Q: What does ML-r2SCAN give for Al2TaO5F in #62?
A: The r2SCAN-calculated ε_inf is 3.60.

Task: estimate the ML-HSE06 result for C4H8MoNO3S2 in #4.
Answer: ion-clamped dielectric constant 3.19

Task: estimate the ML-r2SCAN result for PtGa2SiS6 in #2.
Answer: r2SCAN-calculated ε_inf 6.24

Task: estimate the ML-r2SCAN result for SrMgSnSbF13 in #2.
Answer: ion-clamped dielectric constant 2.10

Q: What does ML-HSE06, on the structure from r2SCAN+rVV10 give for BeHgSi2P4 in #82?
A: The electronic contribution to the relative permittivity at the HSE06 level is 9.8.

Q: What does ML-r2SCAN give for Be12Sb4O21 in #44?
A: The ion-clamped dielectric constant is 3.56.

Q: What does ML-HSE06 give for RbMg6(BF4)F12 in #11?
A: The ion-clamped dielectric constant is 1.86.

Q: What does ML-HSE06 give for PtCr2O8 in C2/m?
A: The ion-clamped dielectric constant is 5.32.